Estimates, from a fitted model

# ML-estimated ΔH_f [eV/atom]; ML-estimated characteristic Debye temperature [K]; ML-estimated rigidity [gigapascals]; ML-estimated bulk modulus [GPa]
Na6Ti2O7 = -2.5 464 29.7 58
NaLi₂AlCO₅ = -2.5 566 35.8 58
Sc₅Al₃ [P6₃/mcm] = -0.48 415 46.1 77
Bi₀.₉₅Al₀.₀₅Sb₀.₁₅ = -0.02 125 13.8 38
CaFe₄O₇ = -2.0 522 60 160
CaH₄O₂F₂ [Pbcn] = -2.1 401 16.8 35
CeZr₂ = -0.07 181 20.2 55
NaFO₃ = -1.1 306 11.9 23
Hf₀.₉Zr₀.₁SiO₄ = -3.6 622 111 250
CBr [P2₁/c] = 0.09 168 6.4 12
TaCu₁₂ = 0.03 310 53 150
V₃GaO₉ = -2.3 398 29.7 45
GeN4Na2O12 = -0.8 304 12.0 25
ErCl₂ = -2.3 198 14.9 27
RhBr₃ = -0.59 164 13.4 24
Sn0.9B0.1O2 = -2.0 520 89 200